crystal	space group	system	functional	valence band maximum below the vacuum level [eV]
LiMgPaS$_{4}$	#74	(001) surface, from the bulk band edges	ML-r²SCAN	6.25